Estimates, from a fitted model

# ML-estimated formation energy [eV/atom]
PdPb is -0.36
Al1.2Rh0.8O3 is -2.44
Sn2MnO3 is -1.61
Mo2P is -0.45
Mn2P5Ni2 is -0.47
Y2ZnSO7 is -2.84
KAs2 is -0.41
Ag3CuSe2 is -0.17